Machine-learning estimates, not calculations

- 3C-SiC, diffusing W interstitials carrying total charge +2: estimated r2SCAN activation energy for migration 2.06 eV
- polar orthorhombic HfO2, In in interstitial configuration [+3]: ML-predicted r2SCAN kinetic barrier to long-range diffusion 2.09 eV